Within ML-r²SCAN, FeTa3Hf3Ge2 (No. 189) is found to have an A_U of 0.3.